These calculated values have been blurred a little, so none is exact

* TaN, Ag substituting Ta and migrating via a Ta vacancy, WC-type: approximate r2SCAN migration energy (within the (0 0 1) plane) 3.11 eV
* 4H-SiC, complex of beryllium in place of one silicon atom and a magnesium atom occupying a silicon site: approximate HSE06 equilibrium binding energy at mid-gap -1.13 eV
* Si (Fd-3m), migration of interstitial Ga, diamond-cubic, charge +1: approximate r2SCAN long-range migration barrier (in all three dimensions) 1.09 eV
* low quartz (SiO2), Mg_Si substitutional defect and the N-on-O substitution side by side: approximate HSE06 (remark: Mg_Si–N_O can rearrange into a lower defect; the host may rearrange around Mg_Si(0)) complex binding energy for total charge +1 4.12 eV
* bixbyite In2O3, substitutional Zn on the In site next to substitutional Ti on the In site: approximate HSE06 (remark: the host may rearrange around Ti_In–Zn_In(+2); the host may rearrange around Zn_In(+1)) association energy for Ti_In(+1) + Zn_In(+1) → Ti_In–Zn_In(+2) 0.39 eV
* GaP (F-43m), Ca_Ga-V_Ga pair with charge -4, zinc-blende: approximate r2SCAN (remark: The guest and the vacancy have formal charges of one sign, so they may repel, and be kept together only by the definition; The r2SCAN search in 216 sites also met a path whose top is at only about 1.9 eV) hopping barrier for long-range diffusion (in all three dimensions) 2.41 eV
* rock-salt MgO, Ti_Mg-V_O complex: approximate HSE06 depth of the 0/-1 level below the CBM 0.43 eV
* zinc-blende CdTe, P_Te substitution beside a Cl atom occupying a Te site: approximate HSE06 (remark: the host may rearrange around Cl_Te–P_Te(+2); the host may rearrange around P_Te(+1)) binding energy when E_F lies at the valence band's top 0.02 eV